# Properties predicted by machine learning for known or invented materials (not calculations)

amorphous Y31.1Hf8.2Zr1.6O44.3N14.8 / ML-r²SCAN+rVV10 (remark: a learned potential made the glass) / per-atom formation energy: -3.25 eV/atom
CdZnSi2As4 (I-4), (103) surface / an ML model of the study of adsorption in HSE06 (starting from r²SCAN's structures) / ΔE_O* (HSE06): -0.27 eV
interface of AlAsP (P content 12.5%) with GaAsP (P content 62.5%), (001) orientation, at the in-plane lattice constant of GaAs0.3125P0.6875 / ML-HSE06 with spin–orbit coupling (remark: this method failed a lab check) / band offset CBM(second layer) − CBM(first layer): 0.51 eV
orthorhombic O6SeSr2Zn (P212121) / ML-r²SCAN and PBEsol+U / static dielectric constant κ: 11.8
rhombohedral Ho6O12W (R-3) / ML-r²SCAN+rVV10 / effective mass of electrons: 6.9 m₀
Ni3Sc4O8 (R-3m) / ML-r²SCAN / estimated E_g: 0.00 eV
CoSi2(111)/ZrNCl monolayer junction / ML-r²SCAN+rVV10 / rigid work of separation: 0.27 J m-2
cubic tin (Fd-3m), V in dilute solid solution / ML-r²SCAN / solution enthalpy referenced to the pure solute element: 1.76 eV